Machine-learning estimates for real and hypothetical materials (not first-principles results)

[ML-r2SCAN] orthorhombic V3CoNi38Pt9 (Pmmn): cohesive energy (E_coh) = 4.97 eV/atom
[ML-r2SCAN] tetragonal LaAlAu2 (P4/mmm): cohesive energy (E_coh) = 4.28 eV/atom
[ML-r2SCAN] MoNi9Sn2 (P4/mmm): cohesive energy (E_coh) = 4.58 eV/atom
[ML-r2SCAN] orthorhombic NbNIr2 (Amm2): cohesive energy (E_coh) = 6.95 eV/atom
[ML-r2SCAN] Zr8Nb7Ir2Rh (P42/nnm): cohesive energy (E_coh) = 6.46 eV/atom
[ML-r2SCAN] orthorhombic Hf13SiO4 (C2221): cohesive energy (E_coh) = 6.92 eV/atom
[ML-r2SCAN] orthorhombic KTlF3 (Pnma): cohesive energy (E_coh) = 3.46 eV/atom
[ML-r2SCAN+rVV10] Bi2ZnV2S9 (Cmc21): cohesive energy (E_coh) = 3.80 eV/atom